Note: every value here is a machine-learned estimate of the named method's result; none was calculated or measured. Some random noise has been added.

For the Au_i-Sc_i associate in rutile GeO2 (P42/mnm, no. 136), the pairing energy (> 0 is attractive) for neutral defects at the ML-predicted HSE level of theory is 1.3 eV.
The ML-predicted HSE value of the binding energy of the complex for neutral defects (isolated defects minus complex) for P on Se's site next to S on Se's site in zinc-blende ZnSe (F-43m) is 0.7 eV.
For a nearest-neighbor Ru$_{i}$–S$_{N}$ pair in aluminium nitride, the binding energy E$_b$ (isolated defects minus complex) for neutral defects expected from ML-predicted HSE is 0.65 eV.
ML-predicted HSE puts the E_bind for neutral defects (energy cost of separating the pair) for interstitial nickel next to interstitial zinc (Niᵢ–Znᵢ) in h-BN (P6₃/mmc, #194) at about 2.5 eV.
